Estimates from a network trained on simulations for known or invented materials.

a-YO0.91N0.39 on top of InGaAs2 was studied in ML-r²SCAN with hybrid band edges (remark: a learned potential made the glass; this method failed a lab check), where its ΔEc (Y1O0.91N0.39 minus InGaAs2) equals 1.84 eV.

Within ML-r²SCAN, BSi2O4(OH)·H2O (space group No. 43) is found to have a static dielectric constant ε0 of 4.41.

Within ML-r²SCAN with HSE06 band edges, Ti3AlC2 on 3C-SiC(110) (remark: this method failed a lab check) is found to have a φBn of 0.48 eV.

β-Al0.5In0.25Ga1.25O3/β-AlIn0.5Sc0.5O3, pseudomorphic on β-Al1.5In0.25Ga0.25O3(−201) was studied in an ML model of a dielectric-dependent hybrid+SOC (remark: this method failed a lab check), where its VBM of β-Al0.5In0.25Ga1.25O3 relative to β-AlIn0.5Sc0.5O3 equals 0.03 eV.